ML-r2SCAN+D3 gives amorphous As17Ge16Se67 (remark: a learned potential made the glass) an estimated gap without tail states of 1.8 eV. ML-DFT-r2SCAN gives a Sc₂BaAg₂(100) slab in #127 a work function of 2.7 eV. ML-DFT-r2SCAN predicts that Hf₂Ti₂C₃ in #12 has a formation energy of -1.0 eV per atom. ML-r2SCAN+rVV10 gives As₂SeS₂ in #12 a formation energy of -0.1 eV per atom. ML-r2SCAN+rVV10 with HSE06 band edges gives N_As in AlAs₂ in #55 (optimal growth conditions for forming the defect) (remark: further charges may be stable) a formation energy with Fermi level in mid gap of 2.1 eV. ML-DFT-r2SCAN gives glassy (SiO₂)₀.₅₇₁(Y₂O₃)₀.₂₂₁(Al₂O₃)₀.₂₀₇ (remark: a learned potential made the glass) a formation energy of -3.3 eV/atom. ML-HSE06 with spin–orbit coupling gives the Ga₀.₅₆₂₅In₀.₄₃₇₅As/Al₀.₆₈₇₅In₀.₃₁₂₅As interface, coherently strained to (001)-oriented Ge₀.₉₀₆₂₅Sn₀.₀₉₃₇₅ (remark: this method failed a lab check) a hole barrier from the first layer into the second of 0.4 eV. ML-DFT-r2SCAN predicts that V_O (q = 0) in BiOSe in #64 (O-rich chemical potentials) has a formation energy of 3.1 eV. ML-RPBE predicts that a Ti₈MnAl₂₆Ru₃(103) slab in #123 has an adsorption energy of S by RPBE of -2.2 eV. ML-r2SCAN with HSE06 band edges gives a Ta₅B₆ contact on AlGaN₂(101̄0) (remark: this method failed a lab check) an electron barrier of 1.8 eV. ML-r2SCAN+rVV10 gives Sr(111)/MgO(001) (remark: this method failed a lab check) a work of separation of 0.4 J/m². ML-DFT-r2SCAN gives Mg₂Rh₃Cu in #65 a plasma frequency of 5.8 eV.